Estimates, from a fitted model

# ML-estimated band gap [eV]; ML-estimated thermal conductivity [W/(m K)]; ML-estimated volume per atom [Å³]; ML-estimated static dielectric constant
lithium antimonide LiSb$_{3}$ | 0.56 11 27.7 26
lithium lanthanum zinc telluride LiLa$_{3}$Zn$_{2}$Te$_{7}$ | 1.27 0.79 29.4 18
V$_{0.13}$Ni$_{0.87}$Zn$_{2}$BiO$_{6}$ (P$\bar{1}$) | 1.81 2.9 11.19 16
KGaS$_{2}$ (potassium thiogallate) | 3.65 2.8 24.9 9
rubidium scandium iron sulfide Rb$_{2}$Sc$_{2}$FeS$_{6}$ | 1.33 1.7 24.7 12
BaNa$_{2}$SnO$_{2}$Se$_{2}$ | 2.69 1.3 23.0 10
vanadium lanthanum bromide VLa$_{25}$Br$_{39}$ | 0.85 1.0 33.4 11
RbBaSbSe$_{4}$ | 1.93 0.68 33.8 11
neodymium vanadium bismuth sulfide NdV$_{2}$BiS$_{8}$ (I4$_{1}$/amd) | 1.07 1.0 22.6 22
silver gold selenide AgAuSe$_{4}$ | 0.67 1.0 23.1 18
SrGa$_{2}$GeS$_{6}$ | 3.24 1.0 22.5 12
Rb$_{2}$In$_{2}$Hg$_{2}$W$_{5}$O$_{20}$ | 3.71 1.5 16.81 10
scandium indium copper sulfide Sc$_{0.4}$In$_{0.6}$CuS$_{2}$ | 1.81 1.6 20.4 11
zinc nickel fluoride Zn$_{0.9}$Ni$_{0.1}$F$_{2}$ | 7.30 4.3 11.43 7.1
Ag$_{2}$Se$_{0.8}$S$_{0.2}$ | 0.45 0.26 20.1 19
gadolinium lead oxide GdPbO$_{3}$ | 2.05 1.8 15.08 23